Estimates, from a fitted model

For each compound: ML-estimated volume per atom [Å³ per atom]; ML-estimated Debye temperature θ_D [K]
Tl2Hg3 25.9 73
HfBrO3 16.08 270
Y3Ge5N9O 12.96 520
KTeOPO4Cl 17.17 280
Cr2DySi2C 13.79 500
AlSBr3O2 25.8 160
Ag3NaMo2O8 13.94 240
Er2VIr5Ge2 16.24 280